Estimated by a model fitted to DFT

## Cu2ZnSnS4(100)/K2Se3(010) interface
ML-predicted r2SCAN+rVV10 results
work of separation W_sep: 0.6 J/m2